# Properties predicted by machine learning for known or invented materials (not first-principles results)

ML-r²SCAN run on ZnV electrode on amorphous SiO2 (remark: a learned potential made the glass) finished: unrelaxed interfacial separation energy per unit area = 0.35 J m-2
ML-r2SCAN+rVV10 run on AgCu4Pd4 (001) surface (P-1, no. 2) finished: WF = 4.86 eV
ML-r2SCAN+rVV10 with HSE06 band edges run on Pt3Si(110)/TeO2(110) interface (remark: this method failed a lab check) finished: n-type Schottky barrier height = 2.30 eV
ML-r²SCAN run on Ag4AlSn5 (C2/m, no. 12) finished: plasma energy ħω_p = 5.92 eV
ML-r2SCAN with HSE06 band edges run on Ba3Lu4O9 (P-1, no. 2), barium-site potassium (remark: further charges may be stable) finished: transition level ε(0/-) measured from the VBM = 0.76 eV
ML-r2SCAN+rVV10 run on AsPSiZn (013) surface (I212121, no. 24) finished: surface energy per unit area = 1.08 J m-2
ML-r2SCAN+rVV10 run on K52Lu23S25 glass (at.%) (remark: a learned potential made the glass) finished: tensile modulus = 20.9 GPa
ML-HSEsol run on Lu3MgScZnS8 (P21) (remark: without LO-TO splitting) finished: highest Γ-point phonon frequency = 375 cm⁻¹
ML-r2SCAN+rVV10 with HSE06 band edges run on Na4OI2(001) on a trigonal SiO2(01-11) substrate, lattice match 3 finished: band offset VBM(film) − VBM(substrate) = 4.46 eV
ML-r2SCAN+rVV10 with HSE06 band edges run on bcc W(110)/MoSe2(0001) interface (remark: this method failed a lab check) finished: n-type Schottky barrier height = 0.63 eV
ML-r2SCAN+rVV10 run on Fr2U4Tl5S13 (C2/m) finished: predicted band gap = 0.33 eV
ML-r2SCAN+rVV10 run on Mg2Re4SnO18 (Pna21) finished: hole mass = 18.3 m0
ML-r²SCAN run on ErLaZn2 (P4/mmm, no. 123) finished: G-modulus = 31.7 GPa
ML-r²SCAN run on H dissolved in Cu at 750 K finished: segregation free energy at grain boundaries (ΔF_seg) = -0.20 eV
ML-r2SCAN+rVV10 run on film of Na(110) on MgGa2O4(001) (spinel structure) (remark: this method failed a lab check) finished: work of separation = 0.62 J m-2
ML-r2SCAN+rVV10 run on Ta2Se3(10-1) deposited on BaTe2(100) (remark: this method failed a lab check) finished: work of separation = 0.44 J m-2
ML-r²SCAN run on Y2MoGa (P-6) finished: predicted band gap = 0.00 eV
ML-r²SCAN run on GaOTi3 (Pm-3m, no. 221) finished: predicted band gap = 0.00 eV
ML-r²SCAN run on Ir2Mo5Rh (100) surface (Amm2, no. 38) finished: r²SCAN ΔE_ads(S) = -3.02 eV
ML-r²SCAN run on EuMn2P2 (P-3m1, no. 164) finished: plasma energy ħω_p = 0.93 eV
ML-r2SCAN+rVV10 run on film of Fe(110) on Zr-terminated CaZrO3(010) (orthorhombic perovskite structure) (remark: this method failed a lab check) finished: work of separation = 1.76 J m-2
ML-HSE06 run on Au2SeTe (R-3m) finished: predicted band gap = 0.00 eV
ML-r2SCAN+rVV10 run on C28H26N4O8 (P-1, no. 2) finished: electron band mass = 7.2 m0
ML-r2SCAN+rVV10 run on amorphous Si78Cr22 oxynitride with 31% N (remark: a learned potential made the glass) finished: tensile modulus = 115 GPa
ML-r2SCAN with HSE06 band edges run on c-BN(001)–Ca2N interface (remark: this method failed a lab check) finished: n-type Schottky barrier height = 2.95 eV
ML-r²SCAN run on AsNbO4 (100) surface (P21, no. 4) finished: surface energy per unit area = 0.41 J m-2
ML-r²SCAN run on Zr3ZnFe3 (Cmcm), (130) surface finished: surface energy per unit area = 1.92 J m-2
ML-r2SCAN+rVV10 with HSE06 band edges run on CdSe2Zn (I-42d, no. 122), zinc-site aluminum (remark: further charges may be stable) finished: transition level ε(+/0) measured from the VBM = 1.88 eV
ML-r2SCAN with HSE06's shift run on HfO2–SiO2–Al2O3 glass (57.8 mol% HfO2, 31.1 mol% SiO2, 11.1 mol% Al2O3) (remark: a learned potential made the glass; this method failed a lab check) finished: predicted Tauc band gap = 5.84 eV
ML-r²SCAN run on ZnO(0001)–Er interface finished: specific interfacial energy = -7.10 J m-2
ML-r2SCAN+rVV10 run on As3Cd4F4O8Ru (C2/m, no. 12) finished: hole mass = 10.5 m0
ML-r2SCAN+rVV10 run on GeSb2Te4(0001) deposited on Ca3GeO(121) (remark: this method failed a lab check) finished: work of separation = 0.93 J m-2